Estimated by a model fitted to DFT

Crystal; Method; Remark; Work of separation (WoS) [J/m^2]
cubic LaS(100)/cubic ZnSe(110) interface; surrogate r2SCAN+rVV10; this method failed a lab check: work of separation; 0.87
cubic YPt3(100)/hexagonal NiSb(10-11) interface; surrogate r2SCAN+rVV10; -; 3.43
Pnma YScO3(001) on P63/m Si3N4(10-10); surrogate r2SCAN+rVV10; -; 2.51
P4mm BaTiO3(100) on I4/mmm SnF4(001); surrogate r2SCAN+rVV10; -; 0.66
cubic LaS(100)/hexagonal Al5C3N(0001) interface; surrogate r2SCAN+rVV10; this method failed a lab check: work of separation; 0.83
tetragonal TeO2(110)/cubic ThO2(111) interface; surrogate r2SCAN+rVV10; -; 0.6
Pnnm Bi2O2S(021) on R-3m KLaTe2(0001); surrogate r2SCAN+rVV10; -; 0.36
tetragonal CdSnP2(110)/tetragonal HgCdTe2(100) [zincblende (110)] interface; surrogate r2SCAN+rVV10; -; 0.54
orthorhombic Sr2PdO3(001)/trigonal MgI2(01-11) interface; surrogate r2SCAN+rVV10; -; 0.56
Pm-3n Mo3Ga(111) on I41/amd TbVO4(100); surrogate r2SCAN+rVV10; this method failed a lab check: work of separation; 1.9
cubic Ta(110)/cubic ZrW2(110) interface; surrogate r2SCAN+rVV10; -; 4.74
orthorhombic CaZrO3(100)/cubic RuS2(100) interface; surrogate r2SCAN+rVV10; -; 0.79